Estimates for ideal, clean interfaces

| compound | method | remark | separation work [J m⁻²] |
|---|---|---|---|
| cubic Si (110) with a cubic V3Ge (110) overlayer | estimated r²SCAN+rVV10 | this method failed a lab check: work of separation | 4.93 |
| cubic AlP (110) with an orthorhombic Au2O3 (110) overlayer | estimated r²SCAN+rVV10 | - | 3.92 |